Machine-learning estimates (not simulated directly):

With an ML model of a dielectric-dependent hybrid + spin-orbit coupling, we obtain for the junction between Y$_{0.5}$Bi$_{0.5}$Sc$_{0.75}$Lu$_{0.25}$O$_3$ and KTaO$_3$ on a (001) KNbO$_3$ substrate (remark: this method failed a lab check) an electron barrier from the first layer into the second of -1.42 eV.
Calculations on a (100) slab of Ru1 W3 [Immm] with ML-r2SCAN yield a surface energy of 3.10 J/m2.
With ML-r2SCAN, we obtain for a (150) slab of As3 Ba1 Cu4 [Cmcm] a surface energy of 0.58 J/m2.
Calculations on Mg1 Se1 Te1 Zn1 [R3m] (at 300 K) with ML-r2SCAN+rVV10 yield an isotopically pure lattice thermal conductivity of 15.7 W/(m K).
With ML-r2SCAN+rVV10 with HSE06 band edges, we obtain for single-layer WSi$_2$N$_4$ contacted by Ca$_2$N (remark: this method failed a lab check) an electron barrier of 0.20 eV.
With ML-r2SCAN+rVV10, we obtain for K$_3$OI (100) deposited on Cs$_2$O (0001) (remark: this method failed a lab check) a work of separation of 0.29 J/m².
Calculations on Bi2 Hf1 Pd1 Se6 [P1] with ML-r2SCAN+rVV10 yield an energy of formation of -0.69 eV/atom.
Calculations on Mg2 O4 Sr1 [Cmcm] with ML-r2SCAN+U yield a mean electron mass of 0.98 m_e.
With ML-r2SCAN with HSE06 band edges, we obtain for the interface between Ti$_3$Au and AlP (110) (remark: this method failed a lab check) an electron barrier of 0.51 eV.
Calculations on O9 Ti4 Tl2 [C2/m] with ML-r2SCAN yield an electronic permittivity by r2SCAN of 5.10.
With ML-r2SCAN+rVV10, we obtain for amorphous 75ZrO$_2$–25TiO$_2$ (mol%) (remark: a learned potential made the glass) a formation energy of -3.59 eV/atom.
Calculations on amorphous Si70Al20Ta10 oxynitride with 10% N with ML-r2SCAN (remark: a learned potential made the glass) yield a formation energy of -2.71 eV/atom.